1. PdSn4 on β-Ga2O3(-201): ML-r2SCAN with HSE06 band edges (remark: this method failed a lab check) electron barrier height 0.63 eV
2. RhSb16Si16Te47 in P1: ML-r2SCAN+rVV10 predicted bandgap energy 0.11 eV